triclinic Cs5Na2Ni3F15 (space group P-1)
functional: ML-r2SCAN+U
volume: 16.9 Å³/atom

trigonal KMgIrCl6 (space group P-31c)
functional: ML-r2SCAN+rVV10
volume: 26.0 Å³/atom

monoclinic SnHg2Se3S8O4 (space group P21/c)
functional: ML-r2SCANh
volume: 23.5 Å³/atom

Nb2WMo2O14 (space group Cm)
functional: ML-r2SCAN+rVV10
volume: 13.9 Å³/atom

Sb3AsS6 (space group P312)
functional: ML-HSE06+D3
volume: 23.5 Å³/atom

monoclinic AlMo3Ge2ON8H3 (space group Cm)
functional: ML-r2SCAN+rVV10
volume: 10.3 Å³/atom

cubic Sr2La14Ga7Sb8Pd (space group F-43m)
functional: ML-r2SCAN
volume: 30.6 Å³/atom

cubic Ca11Y2Si4Te8 (space group Fd-3m)
functional: ML-r2SCAN+rVV10
volume: 29.9 Å³/atom

La6S2PN (space group P21/c)
functional: ML-r2SCAN+rVV10
volume: 27.0 Å³/atom

Ce4Ti6Si5O10 (space group Pmmn)
functional: ML-r2SCAN+rVV10
volume: 14.2 Å³/atom

tetragonal Mn7O3 (space group P4/mmm)
functional: ML-r2SCAN
volume: 12.0 Å³/atom

tetragonal RuFeK6 (space group I4/mmm)
functional: ML-r2SCAN
volume: 45.0 Å³/atom

Hf13Au8N7 (space group R-3m)
functional: ML-r2SCAN
volume: 15.5 Å³/atom

orthorhombic Ta5Ti (space group Cmmm)
functional: ML-r2SCAN
volume: 17.8 Å³/atom

trigonal CaMgS2 (space group P3m1)
functional: ML-r2SCAN
volume: 23.6 Å³/atom

tetragonal ZrTa4Ge5 (space group P4/mmm)
functional: ML-r2SCAN
volume: 17.3 Å³/atom